{"formula": "CoAg2Zn5", "sg": "I4/mmm", "xc": "ML-DFT (r2SCAN)", "bulk modulus [GPa]": 112}